Estimated by a model fitted to DFT

Compound, Method, Remark, Ideal work of separation [J/m2]
ZnTe(100) on top of PrSF(001), ML-predicted r2SCAN+rVV10, -, 0.39
AuSn(10-11) on top of ZnP2(001), ML-predicted r2SCAN+rVV10, this method failed a lab check: work of separation, 0.88
TmIn3(100) on top of ZrAl3(001), ML-predicted r2SCAN+rVV10, -, 2.18
TiO2(110) (P42/mnm) on top of RbLuO2(0001), ML-predicted r2SCAN+rVV10, -, 0.58
KI(100) on top of AgTcO4(101), ML-predicted r2SCAN+rVV10, -, 0.48
VRh3(111) on top of WS2(0001), ML-predicted r2SCAN+rVV10, this method failed a lab check: work of separation, 1.57
Bi(0001)/Ti-terminated Ti2GaC(0001) (211 MAX type) stack, ML-predicted r2SCAN+rVV10, "this method has passed no lab check, and failed one on pairs that react", 2.2
CuZn(110) on Sb2O3(100) (valentinite structure), ML-predicted r2SCAN+rVV10, this method failed a lab check: a work of adhesion's change between two substrates, 0.28
V(110)/MoSi-terminated Mo3Si(001) (A15 type) stack, ML-predicted r2SCAN+rVV10, "this method has passed no lab check, and failed one on pairs that react", 5
Cr3Si(111) on top of TiTe2(0001), ML-predicted r2SCAN+rVV10, -, 2.12
MoP(10-11) on top of Ag(100), ML-predicted r2SCAN+rVV10, -, 2.37
MgPd(100) on top of NbO(100), ML-predicted r2SCAN+rVV10, -, 3.28